Rough figures, taken from calculations and perturbed at random.

The approximate DFT-r2SCAN data give the diffusion activation energy for V_Rh-mediated Nb_Rh diffusion in fcc Rh as about 3.81 eV.
Entry for V_Ru-mediated Ni_Ru diffusion in hcp Ru: approximate DFT-r2SCAN diffusion activation energy = 4.9 eV.
Property: diffusion activation energy; system: V_Co-mediated Nb_Co diffusion in hcp Co; approximate DFT-r2SCAN value: 2.6 eV.
Within the approximate DFT-r2SCAN approximation, the diffusion activation energy for Re migration by the vacancy mechanism in Pt (Fm-3m, fcc, on Pt's site, paired with a vacancy of Pt) takes the value 3.22 eV.
With the approximate DFT-r2SCAN functional, the diffusion activation energy for Si migration by the vacancy mechanism in W (Im-3m, bcc, on W's site, paired with a vacancy of W) works out to 5.1 eV.
For the diffusion activation energy for Ga migration by the vacancy mechanism in Mo (Im-3m, bcc, on Mo's site, paired with a vacancy of Mo), the approximate DFT-r2SCAN value is 3.9 eV.
The table lists the approximate DFT-r2SCAN diffusion activation energy for Si migration by the vacancy mechanism in Ir (Fm-3m, fcc, on Ir's site, paired with a vacancy of Ir) as 2.77 eV.
The short answer is that the approximate DFT-r2SCAN diffusion activation energy for vacancy-mediated vanadium diffusion on the ruthenium sublattice in hcp Ru is about 5.1 eV.
We report the approximate DFT-r2SCAN diffusion activation energy for V_Ag-mediated Ga_Ag diffusion in fcc Ag as about 1.4 eV.
At the approximate DFT-r2SCAN level, the diffusion activation energy for vacancy-mediated vanadium diffusion on the niobium sublattice in bcc Nb is about 3.31 eV.
The table lists the approximate DFT-r2SCAN diffusion activation energy for V_W-mediated Al_W diffusion in bcc W as 5.34 eV.
Question: For V_Ir-mediated Ga_Ir diffusion in fcc Ir, what is the diffusion activation energy in approximate DFT-r2SCAN? Answer: about 3.98 eV.
Next is V_Al-mediated Mo_Al diffusion in fcc Al, where approximate DFT-r2SCAN puts the diffusion activation energy at about 3.65 eV.
